Surrogate-model predictions (not first-principles results)

We ran ML-r2SCAN on melt-quenched amorphous Mg–Si–Ta–O (17.5 at.% Mg, 13.7 at.% Si, 6.8 at.% Ta and 62 at.% O) (remark: a learned potential made the glass) and found that its predicted E_gap (incl. tail states) is 4.1 eV.
We ran ML-r2SCAN+D3 on melt-quenched amorphous GeSbSe (atomic ratio Ge:Sb:Se = 31:9:60) (remark: a learned potential made the glass) and found that its predicted band gap excluding tail states is 1.6 eV.
We ran ML-r2SCAN+D3 on melt-quenched amorphous GaGeTeS (atomic ratio Ga:Ge:Te:S = 21:35:30:14) (remark: a learned potential made the glass) and found that its predicted band gap excluding tail states is 1.3 eV.
When melt-quenched amorphous SbSe (atomic ratio Sb:Se = 26:74) is calculated with ML-r2SCAN+D3 (remark: a learned potential made the glass), the predicted band gap excluding tail states is 1.0 eV.